| compound | symmetry | theory | surface energy per unit area [J/m2] |
|---|---|---|---|
| (01-12)-oriented Sr2La2Y10SiNi3 surface | R-3m, no. 166 | ML-r2SCAN | 0.82 |
| (110)-oriented Ca16Ti7GeO32 surface | C2/m, no. 12 | ML-r2SCAN | 1.12 |